Estimates for ideal, clean interfaces

Crystal & Theory & Remark & W$_{sep}$ [J/m2] \\
\hline
hexagonal Sr(10$\bar{1}$1)/hexagonal Re(0001) stack & ML-estimated r2SCAN+rVV10 & - & 2.15 \\
rhombohedral CaPtF$_6$(01$\bar{1}$2)/SiO$_2$(101) [I$\bar{4}$2d] stack & ML-estimated r2SCAN+rVV10 & - & 1.48 \\
face-centered cubic Pd(111)/tetragonal Mo$_5$Ge$_3$(110) stack & ML-estimated r2SCAN+rVV10 & - & 4.44 \\
orthorhombic HfTe$_5$(010)/rhombohedral RbYS$_2$(11$\bar{2}$0) stack & ML-estimated r2SCAN+rVV10 & this method failed a lab check: work of separation & 0.32 \\
cubic LaRh$_2$(111)/tetragonal TiSb$_2$(112) stack & ML-estimated r2SCAN+rVV10 & - & 3.02 \\
cubic Yb(110)/cubic SrO(100) stack & ML-estimated r2SCAN+rVV10 & this method failed a lab check: work of separation & 0.94 \\
body-centered cubic V(110)/hexagonal Be(0001) stack & ML-estimated r2SCAN+rVV10 & - & 4.37 \\
hexagonal SrAg$_5$(0001)/face-centered cubic Al(100) stack & ML-estimated r2SCAN+rVV10 & - & 2.09 \\